Estimated by a model fitted to DFT

α-GaGeTe(0001)/tetragonal AgLaOS(001) junction
functional: surrogate r2SCAN+rVV10
work of separation: 0.6 J/m²

tetragonal Mo₅Si₃(100)/cubic ZrN(100) junction
functional: surrogate r2SCAN+rVV10
work of separation: 2.92 J/m²

rhombohedral Y₂C(0001)/hexagonal VP(101̄0) junction
functional: surrogate r2SCAN+rVV10
work of separation: 2.73 J/m²

hexagonal Ti₂GaC(0001)/cubic SrS(100) junction
functional: surrogate r2SCAN+rVV10
remark: this method failed a lab check: work of separation
work of separation: 1.31 J/m²

Au(111) on top of YVO₄(110)
functional: surrogate r2SCAN+rVV10
remark: this method failed a lab check: a work of adhesion's change between two substrates
work of separation: 0.5 J/m²

cubic CoSi₂(110)/cubic CaTe(100) junction
functional: surrogate r2SCAN+rVV10
remark: this method failed a lab check: work of separation
work of separation: 0.85 J/m²

Fm-3m HfC(100) on Fm-3m NbN(100)
functional: surrogate r2SCAN+rVV10
work of separation: 4.02 J/m²

rutile RuO₂(110)/monoclinic Zn₃Mo₂O₉(101) junction
functional: surrogate r2SCAN+rVV10
remark: this method failed a lab check: work of separation
work of separation: 1.15 J/m²

Al₃Sc(111) on top of NiSi(210)
functional: surrogate r2SCAN+rVV10
remark: this method has passed no lab check, and failed one on pairs that react
work of separation: 2.65 J/m²

tetragonal Cs₂HgO₂(110)/monoclinic Y₂Si₂O₇(110) junction
functional: surrogate r2SCAN+rVV10
work of separation: 0.95 J/m²

orthorhombic W₂C(010)/hexagonal FeSn(0001) junction
functional: surrogate r2SCAN+rVV10
work of separation: 4.48 J/m²

rock-salt TmN(100)/cubic CsHgF₃(100) junction
functional: surrogate r2SCAN+rVV10
work of separation: 2.32 J/m²

L21 Co₂FeAl(100)/fcc Rh(100) junction
functional: surrogate r2SCAN+rVV10
work of separation: 4.81 J/m²

I4/mmm SrGa4(103) on Pm-3m ScPt3(100)
functional: surrogate r2SCAN+rVV10
work of separation: 3.25 J/m²

cubic SrMg(110)/trigonal IrGe₄(101̄1) junction
functional: surrogate r2SCAN+rVV10
work of separation: 1.92 J/m²

R-3m B13C2(01-12) on Fm-3m Pd(111)
functional: surrogate r2SCAN+rVV10
work of separation: 4.24 J/m²

tetragonal Co₂B(110)/wurtzite-stannite Cu₂ZnSiS₄(010) junction
functional: surrogate r2SCAN+rVV10
remark: this method failed a lab check: work of separation
work of separation: 1.75 J/m²

I4/mmm HfH2(112) on Fd-3m Si(111)
functional: surrogate r2SCAN+rVV10
remark: this method failed a lab check: work of separation
work of separation: 2.54 J/m²

Im-3m Fe(110) on P-6m2 WN(0001)
functional: surrogate r2SCAN+rVV10
work of separation: 5.96 J/m²

cubic InP(110)/rhombohedral Ge₄As₂Te₇(0001) junction
functional: surrogate r2SCAN+rVV10
work of separation: 0.26 J/m²

Pnma Ni3B(010) on I-42d CuAlSe2(110)
functional: surrogate r2SCAN+rVV10
remark: this method failed a lab check: work of separation
work of separation: 2.38 J/m²

cubic CoSi₂(111)/trigonal BaMg₂P₂(0001) junction
functional: surrogate r2SCAN+rVV10
remark: this method failed a lab check: work of separation
work of separation: 1.37 J/m²

cubic LaNi₂(100)/cubic Mo₃Ge(100) junction
functional: surrogate r2SCAN+rVV10
work of separation: 3.89 J/m²

CsCl-type ThTe(100)/rhombohedral Ni₃C(112̄3) junction
functional: surrogate r2SCAN+rVV10
work of separation: 4.69 J/m²

P4/mmm Sr2Nb5O9(001) on P63/mcm Y5Si3(10-10)
functional: surrogate r2SCAN+rVV10
work of separation: 2.24 J/m²

α-V₃S(110)/orthorhombic NbB(010) junction
functional: surrogate r2SCAN+rVV10
work of separation: 5.02 J/m²

tetragonal ZrAl₃(101)/rhombohedral CuGaO₂(011̄2) junction
functional: surrogate r2SCAN+rVV10
remark: this method failed a lab check: work of separation
work of separation: 1.54 J/m²

tetragonal VNi₃(112)/GaSe(0001) (P6₃/mmc) junction
functional: surrogate r2SCAN+rVV10
remark: this method failed a lab check: work of separation
work of separation: 1 J/m²

rhombohedral RbTmO₂(0001)/cubic Si(111) junction
functional: surrogate r2SCAN+rVV10
work of separation: 0.5 J/m²

orthorhombic V₆Si₅(010)/cubic LaPb₃(100) junction
functional: surrogate r2SCAN+rVV10
work of separation: 2.04 J/m²

face-centered cubic Ag(111)/monoclinic ScTaO₄(010) junction
functional: surrogate r2SCAN+rVV10
remark: this method failed a lab check: work of separation
work of separation: 0.68 J/m²

cubic CoSi₂(111)/tetragonal CuMnAs(100) junction
functional: surrogate r2SCAN+rVV10
work of separation: 2.85 J/m²